Formula, Space group, Functional, Valence-band hole effective mass [m_0]
Tl₂NbSCl₅, I4mm, ML-r²SCAN+rVV10, 1.26